TbOs2 [P63/mmc], (0001) surface / ML-r2SCAN meta-GGA / electron work function: 2.6 eV
Sc₃GdO₆ [#176], scandium vacancy diffusion, ion charge: 1, path: the easiest / ML-HSE06 on a learned potential's paths / migration barrier E_m: 1.8 eV
Rh₂YGe [#63] / ML-r2SCAN meta-GGA / free-carrier plasma frequency: 3.5 eV
Al₄CaS₇ [#31], iron substituting for calcium / ML-HSE06 hybrid DFT (remark: further charges may be stable) / (0/−) charge transition level above the VBM: 3.3 eV
Al₅Cd [#191] / ML-r2SCAN+rVV10 / modulus of rigidity (G): 26 GPa
MgB50C2 [P222], interstitial B / ML-HSE06 hybrid DFT (remark: further charges may be stable) / (+/0) charge transition level above the VBM: 1.9 eV
monolayer tin disulfide/platinum(100) interface / ML-r2SCAN+rVV10 / unrelaxed W_sep: 2.7 J m⁻²
Y₅Ge₃(101̄0)/strontium telluride (100) stack / ML-r2SCAN+rVV10 (remark: this method failed a lab check) / work of separation W_sep: 1.0 J m⁻²
crystalline NbRu/amorphous alumina interface, with 2 O/nm² at the interface / ML-r2SCAN meta-GGA (remark: a learned potential made the glass) / rigid work of separation: 2.7 J m⁻²
Sm6Ge2In [Immm] / ML-r2SCAN meta-GGA / bulk modulus B: 56 GPa
a-(HfO₂)₀.₅₀₈(SiO₂)₀.₄₁₁(Sc₂O₃)₀.₀₄₉(Al₂O₃)₀.₀₃₂ / ML-r2SCAN+rVV10 (remark: a learned potential made the glass) / tensile modulus: 107 GPa
RhSnGaTa₉Se₃S₁₂ [#63] / ML-r2SCAN meta-GGA / estimated electronic band gap: 0.0 eV
Cu₇Nb [#123], (100) surface / ML-r2SCAN meta-GGA / electron work function: 4.5 eV
W₆ZrO₂₀ [#2] / ML-r2SCAN meta-GGA / electronic part of the relative permittivity (ε_el): 5.2
junction between In₀.₃₇₅Ga₀.₆₂₅As₀.₈₇₅Sb₀.₁₂₅ and Al₀.₁₂₅Ga₀.₈₇₅As₀.₃₇₅Sb₀.₆₂₅ on InP(001) / ML-HSE06 with spin–orbit coupling (remark: this method failed a lab check) / conduction-band offset (Al₀.₁₂₅Ga₀.₈₇₅As₀.₃₇₅Sb₀.₆₂₅ minus In₀.₃₇₅Ga₀.₆₂₅As₀.₈₇₅Sb₀.₁₂₅): 0.6 eV
GdSc15O24 [R3m] / ML-r2SCAN meta-GGA / effective mass of holes: 6 m_0
LuRb₃Cl₆ [#148] / ML-r2SCAN+rVV10 / formation energy: -2.5 eV per atom
KGaCl₄ (potassium tetrachlorogallate) [#52], T/K = 300 / ML-r2SCAN+rVV10 / lattice thermal conductivity κ_pure of isotopically pure material: 0.5 W/m-K
Rb₂TiO₃ (rubidium metatitanate) [#11], (102̄) surface / ML-r2SCAN meta-GGA / ionization potential: 4.0 eV
film of nickel(II) sulfide (112̄0) on indium nitride (112̄0) / ML-r2SCAN+rVV10 with HSE06 band edges (remark: this method failed a lab check) / n-SBH: -0.7 eV
Sr₂Si₅N₈ [#31], neutral nitrogen-site vacancy, under nitrogen-rich conditions / ML-r2SCANh / formation enthalpy: 4.9 eV
junction between Cd₀.₈₇₅Mg₀.₁₂₅Se₀.₂₅Te₀.₇₅ and cadmium telluride on InSb(110) / ML-HSE06 with spin–orbit coupling (remark: this method failed a lab check) / conduction-band offset (CdTe minus Cd₀.₈₇₅Mg₀.₁₂₅Se₀.₂₅Te₀.₇₅): 0.2 eV
Al₄Pd₅Nb [#123] / ML-r2SCAN meta-GGA / bulk modulus B: 178 GPa
olivine magnesium orthogermanate, lithium substituting for magnesium, under the most favorable growth conditions for the defect / ML-r2SCAN with HSE06 band edges (remark: further charges may be stable) / midgap formation energy: 0.7 eV